Machine-learning estimates for materials that may not exist:

ML-r2SCAN gives a (110)-oriented surface of La3Y3Si4 (Amm2, No. 38) a work function Φ of 2.86 eV.

ML-r2SCAN gives the (001) surface of ZrPtSi (Pnma) a work function Φ of 4.30 eV.

ML-r2SCAN predicts that a (121)-oriented surface of Pb3Co4Ge2Si2 (Immm, No. 71) has a work function Φ of 4.26 eV.

ML-r2SCAN gives a (20-1)-oriented surface of Zr4TaGaCoPt2 (Cm, No. 8) a work function Φ of 3.68 eV.

ML-r2SCAN gives the (110) surface of Ir17Al12 (I-43m) a work function Φ of 4.95 eV.

ML-PBEsol gives a (021)-oriented surface of Zr3Nb2ZnW8 (Pmm2, No. 25) a work function Φ of 3.95 eV.

ML-r2SCAN+rVV10 predicts that a (221)-oriented surface of Ta2PtOs (Fm-3m, No. 225) has a work function Φ of 4.47 eV.

ML-r2SCAN gives the (110) surface of V2Ag6C (Immm) a work function Φ of 4.23 eV.